Rb2Cu2VTe4 [P4_2/mcm] by ML-HSE06 => estimated Eg 0.42 eV
YBi2NbO7 [Imma] by ML-G0W0 with spin-orbit coupling => estimated Eg 3.00 eV
antimony pentaselenide [C2/m] by ML-HSE06+D3 => estimated Eg 1.04 eV
KTlMnBr4 [I-4] by ML-HSE06 => estimated Eg 4.50 eV
KSr2MnCl8 [P2/m] by ML-HSE06 => estimated Eg 2.07 eV
YBiMgSe4 [P2/m] by ML-HSE06 => estimated Eg 1.78 eV
PbSiC2 [I-42d] by ML-HSE06 => estimated Eg 1.82 eV
GeRuO3 [Cm] by ML-HSE06 => estimated Eg 1.07 eV